Q: What does ML-r2SCAN give for AgP3 (P-1)?
A: The Poisson ratio is 0.291.

Q: What does ML-r2SCAN give for MgTi4Pt5 (P4/mmm)?
A: The Poisson ratio is 0.288.

Q: What does ML-r2SCAN give for SrZnInAl2 (Imm2)?
A: The Poisson ratio is 0.215.

Task: estimate the ML-r2SCAN result for LaAg5In2 (P4/mmm).
Answer: Poisson ratio 0.380

Task: estimate the ML-r2SCAN result for Ba3SrCa4Cd16 (P6/mmm).
Answer: Poisson ratio 0.295

Task: estimate the ML-r2SCAN result for In7Ge3 (C2/m).
Answer: Poisson ratio 0.402

Q: What does ML-r2SCAN give for KGd3O2NBr3 (Fmmm)?
A: The Poisson ratio is 0.281.

Q: What does ML-r2SCAN give for Zr3Y2 (R-3c)?
A: The Poisson ratio is 0.295.

Task: estimate the ML-r2SCAN result for Y3Mg2 (P4/mbm).
Answer: Poisson ratio 0.292

Task: estimate the ML-r2SCAN result for Tm2Au4Zn5 (Fmmm).
Answer: Poisson ratio 0.317

Q: What does ML-r2SCAN give for Hf2Ge11As9P2 (R-3m)?
A: The Poisson ratio is 0.227.

Task: estimate the ML-r2SCAN result for Sc4RhIr2Al (R-3m).
Answer: Poisson ratio 0.317

Task: estimate the ML-r2SCAN+rVV10 result for AlIn4Cu5Se5 (Pm).
Answer: Poisson ratio 0.314

Q: What does ML-r2SCAN give for MgCrAu6 (P4/mmm)?
A: The Poisson ratio is 0.405.

Q: What does ML-r2SCAN give for AlZnSi2Mo8C4 (P-6m2)?
A: The Poisson ratio is 0.293.

Task: estimate the ML-r2SCAN result for HfZr2AlCr2W (Cmcm).
Answer: Poisson ratio 0.292

Task: estimate the ML-r2SCAN+rVV10 result for Sr8CuNi4Au3 (Imm2).
Answer: Poisson ratio 0.292

Task: estimate the ML-r2SCAN+rVV10 result for GaGe2Te (I-42d).
Answer: Poisson ratio 0.315

Task: estimate the ML-r2SCAN result for Sr3Zn3Si6Pd2Pt4 (Amm2).
Answer: Poisson ratio 0.327

Q: What does ML-r2SCAN give for Mg2RhSi2 (C2/m)?
A: The Poisson ratio is 0.302.

Q: What does ML-r2SCAN give for NaMnO4 (Cmcm)?
A: The Poisson ratio is 0.276.

Q: What does ML-r2SCAN give for La5InGa4 (P4/mmm)?
A: The Poisson ratio is 0.284.

Q: What does ML-r2SCAN give for BaSnY2O6 (Cmcm)?
A: The Poisson ratio is 0.291.

Q: What does ML-r2SCAN give for HfPd6Ag (P4/mbm)?
A: The Poisson ratio is 0.355.

Task: estimate the ML-r2SCAN result for Ba3SrO3 (P-1).
Answer: Poisson ratio 0.281

Task: estimate the ML-r2SCAN result for Hf2Nb15Al2Te (Pmn21).
Answer: Poisson ratio 0.367

Q: What does ML-r2SCAN give for Sr2Cu4Se3Sb (P-4m2)?
A: The Poisson ratio is 0.332.

Task: estimate the ML-r2SCAN result for CoNi5As (P4/mmm).
Answer: Poisson ratio 0.317

Q: What does ML-r2SCAN give for Sr5AgSi2 (I4/mcm)?
A: The Poisson ratio is 0.272.

Q: What does ML-r2SCAN give for PdRh3Mg4 (C2/m)?
A: The Poisson ratio is 0.289.

Q: What does ML-r2SCAN+rVV10 give for Sc2Ru (I4/mmm)?
A: The Poisson ratio is 0.260.

Task: estimate the ML-r2SCAN result for Hf4InC3 (P6_3/mmc).
Answer: Poisson ratio 0.197